Estimates from a network trained on simulations for real and hypothetical materials (not calculations)

When a (001)-oriented surface of GaScHo (space group Pnma, No. 62) is calculated with ML-r2SCAN meta-GGA, the adsorption energy of F by r2SCAN is -3.41 eV.
When the (10-11) surface of Co8CuTe7 (space group R3m) is calculated with an ML model of the study of adsorption in HSE06+D4 (starting from r2SCAN's structures), the adsorption energy of H by HSE06+D4 is -0.21 eV.
When the (001) surface of TaNi3Al2 (space group P4/mmm) is calculated with ML-r2SCAN meta-GGA, the adsorption energy of F by r2SCAN is -2.01 eV.
When a (14-50)-oriented surface of Rh4Al3 (space group R-3, No. 148) is calculated with ML-RPBE, the adsorption energy of CO by RPBE is -1.77 eV.
When a (110)-oriented surface of Ca5La5Ga6Sb4Pd20 (space group I-43m, No. 217) is calculated with ML-BEEF-vdW, on RPBE's structures, the adsorption energy of H by BEEF-vdW is -0.48 eV.
We ran ML-RPBE on a (101)-oriented surface of SnAg2Sr5 (space group I4/mcm, No. 140) and found that its adsorption energy of H by RPBE is -0.59 eV.
When the (116) surface of TiAlSn (space group I41/amd) is calculated with ML-r2SCAN meta-GGA, the adsorption energy of H by r2SCAN is -0.62 eV.
We ran ML-r2SCAN meta-GGA on a (001)-oriented surface of Pt6RhMo (space group C2/m, No. 12) and found that its adsorption energy of COOH by r2SCAN is -1.20 eV.
We ran an ML model of the study of adsorption in HSE06 (starting from r2SCAN's structures) on a (100)-oriented surface of Ti3BaC4 (space group I4/mmm, No. 139) and found that its adsorption energy of H by HSE06 is -1.13 eV.
We ran an ML model of the study of adsorption in HSE06+D4 (starting from r2SCAN's structures) on a (010)-oriented surface of Fe5LaAs3 (space group Cmcm, No. 63) and found that its adsorption energy of F by HSE06+D4 is -2.06 eV.
We ran ML-BEEF-vdW, on RPBE's structures on a (100)-oriented surface of Nb2MnCa2O8 (space group C2/c, No. 15) and found that its adsorption energy of N by BEEF-vdW is 2.10 eV.
When a (101)-oriented surface of NiSi7Sn8Te8 (space group P1, No. 1) is calculated with ML-RPBE, the adsorption energy of N by RPBE is 0.04 eV.
When a (110)-oriented surface of CoSr2BON (space group P4/nmm, No. 129) is calculated with ML-BEEF-vdW, on RPBE's structures, the adsorption energy of H by BEEF-vdW is -0.59 eV.
We ran ML-r2SCAN meta-GGA on a (13-1)-oriented surface of copper metavanadate (CuV2O6) (space group C2/m, No. 12) and found that its adsorption energy of H by r2SCAN is -0.68 eV.
When a (100)-oriented surface of SnKRbSeS2 (space group P1, No. 1) is calculated with an ML model of the study of adsorption in HSE06 (starting from r2SCAN's structures), the adsorption energy of H by HSE06 is 0.92 eV.
We ran ML-r2SCAN meta-GGA on a (001)-oriented surface of ZnBe2Pd3 (space group P4/mmm, No. 123) and found that its adsorption energy of H by r2SCAN is -0.24 eV.
When the (103) surface of Be2SeS (space group P-42c) is calculated with an ML model of the study of adsorption in HSE06+D4 (starting from r2SCAN+rVV10's structures), the adsorption energy of O by HSE06+D4 is 1.15 eV.
When the (10-10) surface of Hf3GeC2 (space group P63/mmc) is calculated with an ML model of the study of adsorption in HSE06+D4 (starting from r2SCAN's structures), the adsorption energy of H by HSE06+D4 is -0.26 eV.
We ran ML-RPBE on the (11-20) surface of Zr6Ni16W7 (space group R3m) and found that its adsorption energy of O by RPBE is -2.29 eV.
When a (010)-oriented surface of HgCu2GeTeS3 (space group Cm, No. 8) is calculated with an ML model of the study of adsorption in HSE06+D4 (starting from r2SCAN+rVV10's structures), the adsorption energy of H by HSE06+D4 is 0.51 eV.
We ran ML-RPBE on a (100)-oriented surface of GaZnAu2Ca (space group I-4m2, No. 119) and found that its adsorption energy of H by RPBE is 0.07 eV.
We ran an ML model of the study of adsorption in HSE06 (starting from r2SCAN's structures) on a (0001)-oriented surface of Bi2Ge3Te6 (space group R-3m, No. 166) and found that its adsorption energy of CO by HSE06 is -0.04 eV.
When a (021)-oriented surface of IrFeMnGe (space group Pmn21, No. 31) is calculated with ML-RPBE, the adsorption energy of H by RPBE is -0.58 eV.
We ran an ML model of the study of adsorption in HSE06 (starting from r2SCAN's structures) on a (112)-oriented surface of NiCeSi (space group I41md, No. 109) and found that its adsorption energy of H by HSE06 is -0.91 eV.
When a (001)-oriented surface of CoZnSr3O6 (space group P-1, No. 2) is calculated with an ML model of the study of adsorption in HSE06+D4 (starting from r2SCAN's structures), the adsorption energy of NH3 by HSE06+D4 is -1.26 eV.
When a (100)-oriented surface of Ba3Hf7AgTe28Au22 (space group Fmm2, No. 42) is calculated with ML-r2SCAN meta-GGA, the adsorption energy of F by r2SCAN is -1.31 eV.
We ran an ML model of the study of adsorption in HSE06+D4 (starting from r2SCAN's structures) on a (100)-oriented surface of In5LaCo (space group Cmcm, No. 63) and found that its adsorption energy of NH3 by HSE06+D4 is -1.02 eV.
We ran ML-r2SCAN meta-GGA on a (001)-oriented surface of Au8Cu2V (space group C2/m, No. 12) and found that its adsorption energy of H by r2SCAN is 0.11 eV.
We ran an ML model of the study of adsorption in HSE06 (starting from r2SCAN's structures) on a (001)-oriented surface of CdB2C2 (space group Pbcm, No. 57) and found that its adsorption energy of O by HSE06 is 1.58 eV.
When the (11-2) surface of Y3PuGe3 (space group C2) is calculated with an ML model of the study of adsorption in HSE06 (starting from r2SCAN's structures), the adsorption energy of O by HSE06 is -2.79 eV.
When a (011)-oriented surface of Mn8MoNb3 (space group P1, No. 1) is calculated with ML-r2SCAN meta-GGA, the adsorption energy of O by r2SCAN is -2.35 eV.
When a (101)-oriented surface of Ir2Ba2O7 (space group P212121, No. 19) is calculated with ML-RPBE, the adsorption energy of O by RPBE is 1.60 eV.